Approximate values from a learned model

Calculations on amorphous Ga50Ag43Co7 oxide with ML-r²SCAN+rVV10 (remark: a learned potential made the glass) yield a modulus of elasticity of 80 GPa.
Calculations on non-crystalline lanthanum silicon oxide (Si/(La+Si) = 0.27) with ML-r²SCAN+rVV10 (remark: a learned potential made the glass) yield a modulus of elasticity of 78 GPa.
With ML-r²SCAN+rVV10, we obtain for non-crystalline Se-Hf-P (19 at.% Hf and 5 at.% P, balance Se) (remark: a learned potential made the glass) a modulus of elasticity of 24 GPa.
With ML-r²SCAN+rVV10, we obtain for non-crystalline aluminum hafnium barium oxide (Hf/(Al+Hf+Ba) = 0.31, Ba/(Al+Hf+Ba) = 0.21) (remark: a learned potential made the glass) a modulus of elasticity of 96 GPa.
Calculations on non-crystalline Te-As-In (12 at.% As and 4 at.% In, balance Te) with ML-r²SCAN+rVV10 (remark: a learned potential made the glass) yield a modulus of elasticity of 19 GPa.
Calculations on a-Mg-Ca (32 at.% Ca, balance Mg) with ML-r2SCAN (remark: a learned potential made the glass; the modulus is about 15% above a fully relaxed glass's) yield a modulus of elasticity of 27 GPa.
Calculations on a-Ni-Ta-P (8 at.% Ta and 7 at.% P, balance Ni) with ML-r2SCAN (remark: a learned potential made the glass; the modulus is about 15% above a fully relaxed glass's) yield a modulus of elasticity of 129 GPa.
Calculations on non-crystalline gallium zinc oxide (Ga0.84Zn0.16O1.42) with ML-r²SCAN+rVV10 (remark: a learned potential made the glass) yield a modulus of elasticity of 109 GPa.
With ML-r²SCAN+rVV10, we obtain for non-crystalline IGTO (Sn:In:Ga = 69:21:10) (remark: a learned potential made the glass) a modulus of elasticity of 125 GPa.
Calculations on non-crystalline SiN0.786 (ρ = 2.981 g/cm³) with ML-r²SCAN+rVV10 (remark: a learned potential made the glass) yield a modulus of elasticity of 224 GPa.
Calculations on amorphous C51Ti39H10 at 2.766 g/cm³ with ML-r²SCAN+rVV10 (remark: a learned potential made the glass) yield a modulus of elasticity of 315 GPa.
With ML-r²SCAN+rVV10, we obtain for non-crystalline tungsten silicon oxide (Si/(W+Si) = 0.31) (remark: a learned potential made the glass) a modulus of elasticity of 40 GPa.
Calculations on non-crystalline HfScSiAlON (26.6 at.% Hf, 12 at.% Sc, 4 at.% Si, 1.8 at.% Al, 3.3 at.% O and 52.3 at.% N) with ML-r²SCAN+rVV10 (remark: a learned potential made the glass) yield a modulus of elasticity of 172 GPa.
Calculations on non-crystalline tantalum silicon hafnium oxide (Si/(Ta+Si+Hf) = 0.35, Hf/(Ta+Si+Hf) = 0.05) with ML-r²SCAN+rVV10 (remark: a learned potential made the glass) yield a modulus of elasticity of 80 GPa.
Calculations on amorphous Pb33Se35B32 with ML-r²SCAN+rVV10 (remark: a learned potential made the glass) yield a modulus of elasticity of 29 GPa.
With ML-r²SCAN+rVV10, we obtain for non-crystalline Zr-Si-O (cation ratio Zr:Si = 68:32) (remark: a learned potential made the glass) a modulus of elasticity of 110 GPa.
Calculations on amorphous La88Sc12 oxynitride with 34% N with ML-r²SCAN+rVV10 (remark: a learned potential made the glass) yield a modulus of elasticity of 72 GPa.
Calculations on non-crystalline Zr-Ge-O (cation ratio Zr:Ge = 78:22) with ML-r²SCAN+rVV10 (remark: a learned potential made the glass) yield a modulus of elasticity of 124 GPa.
With ML-r²SCAN+rVV10, we obtain for non-crystalline Bi-S-Te (43 at.% S and 11 at.% Te, balance Bi) (remark: a learned potential made the glass) a modulus of elasticity of 25 GPa.
With ML-r²SCAN+rVV10, we obtain for non-crystalline tin aluminum zinc hafnium oxide (Al/(Sn+Al+Zn+Hf) = 0.31, Zn/(Sn+Al+Zn+Hf) = 0.19, Hf/(Sn+Al+Zn+Hf) = 0.17) (remark: a learned potential made the glass) a modulus of elasticity of 136 GPa.
Calculations on non-crystalline SrSiPON (17.5 at.% Sr, 13.9 at.% Si, 13.5 at.% P, 7.2 at.% O and 47.9 at.% N) with ML-r²SCAN+rVV10 (remark: a learned potential made the glass) yield a modulus of elasticity of 101 GPa.
With ML-r²SCAN+rVV10, we obtain for non-crystalline hafnium tantalum aluminum oxide (Ta/(Hf+Ta+Al) = 0.37, Al/(Hf+Ta+Al) = 0.22) (remark: a learned potential made the glass) a modulus of elasticity of 125 GPa.
With ML-r²SCAN+rVV10, we obtain for non-crystalline AlTiON (37.1 at.% Al, 7.1 at.% Ti, 27.9 at.% O and 27.9 at.% N) (remark: a learned potential made the glass) a modulus of elasticity of 188 GPa.
Calculations on amorphous Mo76H24 at 1.823 g/cm³ with ML-r²SCAN+rVV10 (remark: a learned potential made the glass) yield a modulus of elasticity of 158 GPa.
With ML-r2SCAN, we obtain for a-W-Fe (38 at.% Fe, balance W) (remark: a learned potential made the glass; the modulus is about 15% above a fully relaxed glass's) a modulus of elasticity of 196 GPa.
With ML-r²SCAN+rVV10, we obtain for amorphous Sr46Al33Si21 oxide (remark: a learned potential made the glass) a modulus of elasticity of 70 GPa.
Calculations on amorphous Si92Mg8 oxynitride with 40% N with ML-r²SCAN+rVV10 (remark: a learned potential made the glass) yield a modulus of elasticity of 139 GPa.
Calculations on non-crystalline tantalum niobium silicon oxide (Ta0.77Nb0.17Si0.06O2.47) with ML-r²SCAN+rVV10 (remark: a learned potential made the glass) yield a modulus of elasticity of 85 GPa.
With ML-r2SCAN, we obtain for a-Ta-Si-B (19 at.% Si and 13 at.% B, balance Ta) (remark: a learned potential made the glass; the modulus is about 15% above a fully relaxed glass's) a modulus of elasticity of 207 GPa.
With ML-r²SCAN+rVV10, we obtain for non-crystalline Si0.214B0.583N0.202:H (16 at.% H, ρ = 1.703 g/cm³) (remark: a learned potential made the glass) a modulus of elasticity of 88 GPa.
With ML-r²SCAN+rVV10, we obtain for non-crystalline aluminum tin zirconium oxide (Al0.83Sn0.1Zr0.07O1.585) (remark: a learned potential made the glass) a modulus of elasticity of 160 GPa.
Calculations on non-crystalline Se-Te-Zn (42 at.% Te and 4 at.% Zn, balance Se) with ML-r²SCAN+rVV10 (remark: a learned potential made the glass) yield a modulus of elasticity of 17 GPa.